{"formula": "ZrTe5(010)/La2SiO5(100) stack", "xc": "ML-r²SCAN+rVV10 with HSE06 band edges", "remark": "this method failed a lab check", "Schottky barrier to the conduction band [eV]": 4.37}